Estimated by a model fitted to DFT

Compound & Symmetry & System & Theory & Remark & Result \\
\hline
rutile SnO2 & - & N_O-S_O pair & ML-predicted HSE06 & shallow levels aren't counted & 0/-1 thermodynamic level below the CBM 0.35 eV \\
monoclinic ZrO2 & - & Ag-on-Zr substitution paired with the Ni_i defect at nearest-neighbour distance & ML-HSE06 & shallow levels aren't counted & E_C − ε(-2/-3) 1.38 eV \\
InGaZnO4 & P2/m & first-neighbour pair formed by F on the O sublattice and the Be_In substitutional defect, an ordered alloy & surrogate HSE06 & shallow levels aren't counted & CBM-referenced depth of ε(+2/+1) 2.91 eV \\
4H-SiC & - & Ti in place of one Si atom next to interstitial Be & ML-HSE06 & shallow levels aren't counted & charge transition level (+1/0) below the conduction band minimum 1.05 eV \\
wurtzite AlN & - & V_Al-C_i pair & ML-HSE06 & shallow levels aren't counted & depth of the 0/-1 level below the CBM 2.72 eV \\
diamond cubic Si & - & interstitial Cr paired with the Fe interstitial at nearest-neighbour distance & ML-predicted HSE06 & shallow levels aren't counted & transition level below conduction band (+2/+1) 0.71 eV \\
alpha-Al2O3 & R-3c & complex of bromine substituting for oxygen and a germanium atom occupying an aluminum site & ML-HSE06 & shallow levels aren't counted & transition level below conduction band (-2/-4) 0 eV \\
diamond (C) & - & nearest-neighbour pair of a vacancy on the C sublattice and Cl occupying one C site & ML-predicted HSE06 & shallow levels aren't counted & charge transition level (-1/-2) below the conduction band minimum 0.06 eV \\
α-quartz SiO2 & P3221 & C_Si-Nb_Si pair & ML-estimated HSE06 & shallow levels aren't counted & E_C − ε(+1/0) 3.55 eV \\
bixbyite Y2O3 & - & I on the O sublattice with Ga on the O sublattice as its nearest neighbour & ML-predicted HSE06 & shallow levels aren't counted & depth of the +6/+4 level below the CBM 4.2 eV \\
bixbyite In2O3 & Ia-3 & interstitial O with the F_O substitutional defect as its nearest neighbour & ML-HSE06 & shallow levels aren't counted & distance of the +1/-1 level below the conduction band 0.97 eV \\
bulk hexagonal BN & - & nearest-neighbour configuration of an interstitial Ni atom and substitutional Al on the B site & surrogate HSE06 & shallow levels aren't counted & CBM-referenced depth of ε(-1/-2) 0.26 eV \\